Estimates from a network trained on simulations for materials that may not exist (not calculations).

Task: estimate the ML-HSE06+SOC result for the junction between AlP0.1875As0.8125 and Mg0.8125Zn0.1875S, pseudomorphic on GaAs(001) (remark: this method failed a lab check).
Answer: ΔEc (second layer relative to the first layer) 0.22 eV

Task: estimate the ML-HSE06+SOC result for the junction between Ge0.09375Si0.90625 and Ge0.28125Si0.71875, pseudomorphic on Ge(001) (remark: this method failed a lab check).
Answer: ΔEc (second layer relative to the first layer) 0.16 eV

Q: What does ML-HSE06+SOC give for the junction between Al0.0625Ga0.9375As0.5625Sb0.4375 and GaSb, pseudomorphic on In0.25Al0.75Sb(001) (remark: this method failed a lab check)?
A: The ΔEc (second layer relative to the first layer) is 0.45 eV.

Task: estimate the ML-HSE06+SOC result for the junction between Al0.5Ga0.5As0.9375P0.0625 and Zn0.625Mg0.375S0.6875Se0.3125, pseudomorphic on GaAs(001) (remark: this method failed a lab check).
Answer: ΔEc (second layer relative to the first layer) -0.21 eV

Q: What does ML-HSE06+SOC give for the junction between In0.125Al0.6875Ga0.1875As and In0.0625Ga0.9375As0.375Sb0.625, pseudomorphic on InP(001) (remark: this method failed a lab check)?
A: The ΔEc (second layer relative to the first layer) is -0.23 eV.

Task: estimate the ML-HSE06+SOC result for the junction between AlP0.9375As0.0625 and GaP0.5As0.5, pseudomorphic on InP(001) (remark: this method failed a lab check).
Answer: ΔEc (second layer relative to the first layer) 0.23 eV

Q: What does ML-HSE06+SOC give for the junction between Ga0.6875In0.3125P and Al0.1875In0.8125As, pseudomorphic on AlAs0.75Sb0.25(001) (remark: this method failed a lab check)?
A: The ΔEc (second layer relative to the first layer) is -0.47 eV.

Q: What does ML-HSE06+SOC give for the junction between Ga0.5In0.5Sb and Ga0.375In0.625As, pseudomorphic on InP(001) (remark: this method failed a lab check)?
A: The ΔEc (second layer relative to the first layer) is -0.67 eV.